film of Mg2NF (101) on cadmium diphosphide (100)
functional: ML-r2SCAN+rVV10
remark: this method failed a lab check
work of interfacial separation: 0.77 J/m²

Al3Mo2Sb (P-3m1), neutral antimony vacancy (VSb), Sb-rich
functional: ML-r²SCAN
energy of formation: 1.11 eV